Calculated results with some random noise added

HfO2 [Pca21], mobile interstitial Mn with charge +3, polar orthorhombic, unpaired electrons: 4 by approximate HSE06 (remark: r2SCAN's barrier changed by +0.44 eV from the smaller supercell to the larger, so it may not be converged in the cell's size) → migration barrier (along [0 0 1]) 2.41 eV